Estimates for ideal, clean interfaces

crystal & method & remark & work of separation [J m-2] \\
\hline
film of NiSb (10$\bar{1}$1) on BaHfN$_2$ (001) & ML-estimated r²SCAN+rVV10 & this method failed a lab check: work of separation & 1.4 \\
film of NiAs (10$\bar{1}$1) on Fe (110) & ML-estimated r²SCAN+rVV10 & - & 3.6 \\
film of V$_3$B$_2$ (201) on ilmenite-type CaSnO$_3$ (10$\bar{1}$4) & ML-estimated r²SCAN+rVV10 & this method failed a lab check: work of separation & 3 \\
film of V$_8$N (110) on TiB$_2$ (10$\bar{1}$2) & ML-estimated r²SCAN+rVV10 & - & 6.4 \\
film of SrRuO$_3$ (100) on NaCl (110) & ML-estimated r²SCAN+rVV10 & this method failed a lab check: work of separation & 1.1 \\
film of ScSb (100) on Ti (10$\bar{1}$1) & ML-estimated r²SCAN+rVV10 & - & 2.6 \\
P4/mmm PdHg(111) on Pm-3m RuAl(110) & ML-estimated r²SCAN+rVV10 & - & 2.9 \\
film of Fe$_4$N (100) on PaN (100) & ML-estimated r²SCAN+rVV10 & - & 3.4 \\
In (101) on anti-rutile-type Ti$_2$N (101) & ML-estimated r²SCAN+rVV10 & this method has passed no lab check, and failed one on pairs that react & 2.5 \\
film of TaB$_2$ (0001) on rhombohedral Ga$_2$O$_3$ (01$\bar{1}$2) & ML-estimated r²SCAN+rVV10 & this method failed a lab check: work of separation & 3.3 \\
film of Pt$_2$Si (101) on cubic La (100) & ML-estimated r²SCAN+rVV10 & - & 3.6 \\
Fd-3m LuIr2(111) on R-3m Ti5Al2C3(0001) & ML-estimated r²SCAN+rVV10 & - & 5.6 \\
film of ScPd$_3$ (100) on RbYS$_2$ (11$\bar{2}$0) & ML-estimated r²SCAN+rVV10 & this method failed a lab check: work of separation & 1.2 \\
film of RbLuS$_2$ (0001) on RbTbSe$_2$ (11$\bar{2}$0) & ML-estimated r²SCAN+rVV10 & - & 0.3 \\
film of Ti$_3$SiC$_2$ (0001) on Ca$_2$Pt$_3$O$_8$ (0001) & ML-estimated r²SCAN+rVV10 & this method failed a lab check: work of separation & 7.7 \\
film of Pt (100) on PtSi (011) & ML-estimated r²SCAN+rVV10 & - & 4.1 \\
Fm-3m CoSi2(111) on R-3c TeO3(0001) & ML-estimated r²SCAN+rVV10 & this method failed a lab check: work of separation & 4.5 \\
film of Mg (0001) on ZnGeN$_2$ (100) & ML-estimated r²SCAN+rVV10 & this method failed a lab check: work of separation & 2.1 \\
P63/mmc AlTi4N3(0001) on Fm-3m ZrC(100) & ML-estimated r²SCAN+rVV10 & - & 3.7 \\
film of NiSi$_2$ (111) on LuNbO$_4$ (110) & ML-estimated r²SCAN+rVV10 & this method failed a lab check: work of separation & 1.2 \\
film of Sr$_2$Ru$_3$O$_{10}$ (100) on CsICl$_2$ (01$\bar{1}$2) & ML-estimated r²SCAN+rVV10 & this method failed a lab check: work of separation & 0.3 \\
film of Ba$_5$Nb$_4$O$_{15}$ (0001) on ZnGa$_2$O$_4$ (111) & ML-estimated r²SCAN+rVV10 & - & 2.1 \\
film of ScAlN$_2$ (100) [wurtzite (11-20)] on 4H SiC (10$\bar{1}$0) & ML-estimated r²SCAN+rVV10 & - & 2.5 \\
film of Pt$_2$Si (112) on Ga$_2$Se$_3$ (010) & ML-estimated r²SCAN+rVV10 & this method failed a lab check: work of separation & 1.3 \\